Approximate values from a learned model for materials that may not exist (not simulated directly)

Within ML-DFT (r2SCAN), TiGe2N4 (R-3) is found to have an isotopically pure average lattice thermal conductivity at room temperature (r2SCAN, BTE) of 30.4 W/mK.
Within ML-DFT (r2SCAN), Si10B5Te2N3 (P21) is found to have an isotopically pure average lattice thermal conductivity at room temperature (r2SCAN, BTE) of 36 W/mK.
Ba2LaMnS5 (Cmc21) (at T = 300 K) was studied in ML-r²SCAN+rVV10, where its κ_lat without phonon-isotope scattering equals 1.39 W/mK.
Ba2RhS3Br3 (F-43m) (at T = 300 K) was studied in ML-DFT (r2SCAN), where its κ_lat without phonon-isotope scattering equals 0.54 W/mK.
Within ML-DFT (r2SCAN), Be2TiSiN4 (Pmc21) is found to have an isotopically pure average lattice thermal conductivity at room temperature (r2SCAN, BTE) of 49 W/mK.
Within ML-DFT (r2SCAN), PIrS (P213) is found to have an isotopically pure average lattice thermal conductivity at room temperature (r2SCAN, BTE) of 55 W/mK.
Within ML-DFT (r2SCAN), K4ZnTeO2 (P-1) (temperature: 300) is found to have an isotopically pure average lattice thermal conductivity at room temperature (r2SCAN, BTE) of 0.80 W/mK.
TiO(PO3)2 (P-1) (at T = 300 K) was studied in ML-r²SCAN+rVV10, where its κ_lat without phonon-isotope scattering equals 3.4 W/mK.
KPrCdS3 (P-31c) (at T = 300 K) was studied in ML-DFT (r2SCAN), where its κ_lat without phonon-isotope scattering equals 1.76 W/mK.
BiAsSe3 (R-3) (temperature: 300) was studied in ML-DFT (r2SCAN), where its isotopically pure average lattice thermal conductivity at room temperature (r2SCAN, BTE) equals 1.05 W/mK.
Zn2Ga6GeTe12 (I-4) (temperature: 300) was studied in ML-r²SCAN+rVV10, where its isotopically pure average lattice thermal conductivity at room temperature (r2SCAN, BTE) equals 2.07 W/mK.
ordered Mg0.25Cd0.5Zn0.25Sb (Pc) (at T = 300 K) was studied in ML-DFT (r2SCAN), where its κ_lat without phonon-isotope scattering equals 1.04 W/mK.
SrTi(PO4)2 (P42/mmc) was studied in ML-DFT (r2SCAN), where its isotopically pure average lattice thermal conductivity at room temperature (r2SCAN, BTE) equals 4.3 W/mK.
Within ML-r²SCAN+rVV10, MgAl2Te4 (R-3m) (at 300 K) is found to have a κ_lat without phonon-isotope scattering of 6.4 W/mK.
Na3ScSb2Te6 (C2/m) (temperature: 300) was studied in ML-DFT (r2SCAN), where its isotopically pure average lattice thermal conductivity at room temperature (r2SCAN, BTE) equals 0.99 W/mK.
Within ML-DFT (r2SCAN), Mg2Hf7O16 (R-3) (at T = 300 K) is found to have a κ_lat without phonon-isotope scattering of 4.7 W/mK.